compound, symmetry, system, theory, κ_L (isotopically pure) [W m⁻¹ K⁻¹]
Ti7Al9Fe7Co7Si3Ru3, F-43m, at 300 K, ML-DFT (r2SCAN), 21.7